Predictions of a model fitted to DFT

B3 O6 P1 (space group C2)
functional: ML-r2SCAN
equivalent Debye temperature for the first phonon frequency moment: 1261 K

Cu1 Ga1 Mg2 Te4 (space group I-42m)
functional: ML-r²SCAN+rVV10
equivalent Debye temperature for the first phonon frequency moment: 281 K

As1 Ga1 O6 Zn2 (space group C2/c)
functional: ML-r2SCAN
equivalent Debye temperature for the first phonon frequency moment: 745 K

MgNi2WO6 (space group P21/c)
functional: ML-r²SCAN+U
equivalent Debye temperature for the first phonon frequency moment: 714 K